ML-DFT (r2SCAN) predicts that ordered K$_{0.8}$Li$_{1.2}$Mo$_{1.2}$W$_{0.8}$O$_{7}$ (space group P$\bar{1}$) has a r2SCAN gap without SOC of 3.93 eV.